Output of a DFT surrogate for real and hypothetical materials

ML-r2SCAN+rVV10 run on trigonal BiAuTe (P3m1, no. 156) finished: C_abs/V of a small sphere in water (400–700 nm) = 7.73 μm²/μm³
ML-r2SCAN meta-GGA run on Lu3Ni2IrAl3 (P-62m) finished: C_abs/V of a small sphere in water (400–700 nm) = 17.3 μm²/μm³